ML-r²SCAN with HSE06's shift gives germanium-tellurium-selenium glass (6 at.% Ge, 47 at.% Te and 47 at.% Se) (remark: a learned potential made the glass; this method failed a lab check) a predicted Tauc optical gap of 0.8 eV.
ML-r²SCAN predicts that KLi3PbO4 in P-1 has an effective hole mass of 5 m_e.
ML-r²SCAN gives tetragonal Mg2Zr6Si12Mo3 in P4/mbm an enthalpy of formation of -0.6 eV/atom.
ML-HSE06 + SOC predicts that the GaP–GaAs heterointerface, coherently strained to (001)-oriented GaAs (remark: this method failed a lab check) has a ΔE_c (GaAs relative to GaP) of 0.0 eV.
ML-HSE06 + SOC gives Al0.1875Ga0.8125N/In0.1875Al0.3125Ga0.5N on Al0.1875Ga0.8125N(10−10) (remark: this method failed a lab check) a ΔE_c (In0.1875Al0.3125Ga0.5N relative to Al0.1875Ga0.8125N) of -0.4 eV.
ML-r²SCAN gives Ru2VGa in Fm-3m (remark: without LO-TO splitting) a highest-frequency Γ mode without LO–TO splitting of 248 1/cm.
ML-RPBE gives the (110) surface of tetragonal CdSiN2 in I-42d a DFT (RPBE) adsorption energy for N* of 1.7 eV.
ML-r²SCAN+rVV10 with HSE06 band edges gives BaAg2(112)/CaSnF6(11-20) (remark: this method failed a lab check) an n-type Schottky barrier height of 0.5 eV.
ML-HSE06 + SOC predicts that Si/Si0.40625Ge0.59375 on Ge(001) (remark: this method failed a lab check) has a ΔE_c (Si0.40625Ge0.59375 relative to Si) of 0.5 eV.
an ML model of a learned potential gives germanium-silicon-antimony-tellurium-selenium glass (18 at.% Ge, 13 at.% Si, 17 at.% Sb, 41 at.% Te and 11 at.% Se) a specific mass of 5.0 g/cc.
ML-r²SCAN predicts that Ti4Tl2Sn14O39 in Fd-3m has an effective hole mass of 3.1 m_e.
ML-r²SCAN+rVV10 gives B-Hf-P-O glass (cation ratio B:Hf:P = 41:33:26) (remark: a learned potential made the glass) a gravimetric density of 4.4 g/cc.
ML-r²SCAN gives monoclinic CuAl2SiBS7 in Cm an effective hole mass of 2.2 m_e.
ML-r²SCAN predicts that orthorhombic Mg7Ga in Pmmn has a ρ(300 K) of 9 μΩ-cm.
ML-r²SCAN with HSE06's shift predicts that Zr30.9Ba7.7O44.8N16.6 glass (remark: a learned potential made the glass; this method failed a lab check) has a predicted Tauc optical gap of 3.5 eV.
ML-r²SCAN predicts that the (100) surface of monoclinic Mg2ZnP2 in P21/m (from the bulk band edges) has an IP of 4.4 eV.